a-Ni-N-Ti (16 at.% N and 8 at.% Ti, balance Ni) | ML-r2SCAN (remark: a learned potential made the glass) | average bond distance: 2.449 angstrom
a-Y-N (44 at.% N, balance Y, 3.463 g/cm3) | ML-r2SCAN+rVV10 (remark: a learned potential made the glass) | average bond distance: 2.283 angstrom
Bi-Ca metallic glass (45 at.% Ca, balance Bi) | ML-r2SCAN+rVV10 (remark: a learned potential made the glass) | average bond distance: 3.100 angstrom
amorphous Ga39Ge29S32 | ML-r2SCAN+rVV10 (remark: a learned potential made the glass) | average bond distance: 2.407 angstrom
amorphous In56Ga18Mg17Sn9 oxide | ML-r2SCAN+rVV10 (remark: a learned potential made the glass) | average bond distance: 2.089 angstrom
amorphous S79Zn16Nb5 oxide | ML-r2SCAN+rVV10 (remark: a learned potential made the glass) | average bond distance: 1.747 angstrom
amorphous tin tantalum oxide (Sn<sub>0.65</sub>Ta<sub>0.35</sub>O<sub>2.175</sub>) | ML-r2SCAN+rVV10 (remark: a learned potential made the glass) | average bond distance: 2.036 angstrom
Ni-Al metallic glass (23 at.% Al, balance Ni) | ML-r2SCAN (remark: a learned potential made the glass) | average bond distance: 2.505 angstrom
a-HfZrON (31.1 at.% Hf, 4.6 at.% Zr, 50.2 at.% O and 14.1 at.% N) | ML-r2SCAN+rVV10 (remark: a learned potential made the glass) | average bond distance: 2.125 angstrom
a-ZrGaON (21.8 at.% Zr, 15.8 at.% Ga, 53.1 at.% O and 9.4 at.% N) | ML-r2SCAN+rVV10 (remark: a learned potential made the glass) | average bond distance: 2.063 angstrom
Co-Al-B metallic glass (12 at.% Al and 7 at.% B, balance Co) | ML-r2SCAN (remark: a learned potential made the glass) | average bond distance: 2.488 angstrom
amorphous zinc silicon oxide (Zn<sub>0.66</sub>Si<sub>0.34</sub>O<sub>1.34</sub>) | ML-r2SCAN+rVV10 (remark: a learned potential made the glass) | average bond distance: 1.866 angstrom
amorphous B40Pt26H28Si6 at 2.801 g/cm³ | ML-r2SCAN+rVV10 (remark: a learned potential made the glass) | average bond distance: 1.925 angstrom
amorphous Hf88Lu12 oxynitride with 41% N | ML-r2SCAN+rVV10 (remark: a learned potential made the glass) | average bond distance: 2.146 angstrom
amorphous tantalum boron aluminum oxide (Ta<sub>0.59</sub>B<sub>0.32</sub>Al<sub>0.09</sub>O<sub>2.09</sub>) | ML-r2SCAN+rVV10 (remark: a learned potential made the glass) | average bond distance: 1.817 angstrom
a-Se-In-Ge (17 at.% In and 11 at.% Ge, balance Se) | ML-r2SCAN+rVV10 (remark: a learned potential made the glass) | average bond distance: 2.542 angstrom
amorphous hafnium boron barium aluminum oxide (Hf<sub>0.55</sub>B<sub>0.24</sub>Ba<sub>0.12</sub>Al<sub>0.09</sub>O<sub>1.715</sub>) | ML-r2SCAN+rVV10 (remark: a learned potential made the glass) | average bond distance: 2.124 angstrom
amorphous Si63B28Al9 oxide | ML-r2SCAN+rVV10 (remark: a learned potential made the glass) | average bond distance: 1.569 angstrom
amorphous Si63Hf37 oxide | ML-r2SCAN+rVV10 (remark: a learned potential made the glass) | average bond distance: 1.827 angstrom
a-P-Ti-Si (34 at.% Ti and 21 at.% Si, balance P) | ML-r2SCAN (remark: a learned potential made the glass) | average bond distance: 2.523 angstrom
amorphous P52Si41Ti7 oxide | ML-r2SCAN+rVV10 (remark: a learned potential made the glass) | average bond distance: 1.629 angstrom
amorphous bismuth tin hafnium zinc oxide (Bi<sub>0.34</sub>Sn<sub>0.3</sub>Hf<sub>0.22</sub>Zn<sub>0.14</sub>O<sub>1.69</sub>) | ML-r2SCAN+rVV10 (remark: a learned potential made the glass) | average bond distance: 2.146 angstrom
amorphous sodium indium oxide (Na<sub>0.67</sub>In<sub>0.33</sub>O<sub>0.83</sub>) | ML-r2SCAN+rVV10 (remark: a learned potential made the glass) | average bond distance: 2.323 angstrom
a-Ti-Hf-O (cation ratio Ti:Hf = 71:29) | ML-r2SCAN+rVV10 (remark: a learned potential made the glass) | average bond distance: 1.996 angstrom
a-SiB<sub>2.579</sub>N<sub>1.684</sub> (2.360 g/cm3) | ML-r2SCAN+rVV10 (remark: a learned potential made the glass) | average bond distance: 1.731 angstrom
amorphous Si41Al33Zr26 oxynitride with 38% N | ML-r2SCAN+rVV10 (remark: a learned potential made the glass) | average bond distance: 1.895 angstrom
amorphous zinc silicon tungsten oxide (Zn<sub>0.44</sub>Si<sub>0.34</sub>W<sub>0.22</sub>O<sub>1.78</sub>) | ML-r2SCAN+rVV10 (remark: a learned potential made the glass) | average bond distance: 1.828 angstrom
amorphous tungsten sodium titanium oxide (W<sub>0.44</sub>Na<sub>0.42</sub>Ti<sub>0.14</sub>O<sub>1.81</sub>) | ML-r2SCAN+rVV10 (remark: a learned potential made the glass) | average bond distance: 2.114 angstrom
amorphous Ir92Y5W3 oxide | ML-r2SCAN+rVV10 (remark: a learned potential made the glass) | average bond distance: 2.093 angstrom
amorphous Ge42Mg39Sn19 | ML-r2SCAN+rVV10 (remark: a learned potential made the glass) | average bond distance: 2.809 angstrom
a-Ge-Se-Te (29 at.% Se and 14 at.% Te, balance Ge) | ML-r2SCAN+rVV10 (remark: a learned potential made the glass) | average bond distance: 2.541 angstrom
amorphous Fe91Ti4Si5 | ML-r2SCAN (remark: a learned potential made the glass) | average bond distance: 2.599 angstrom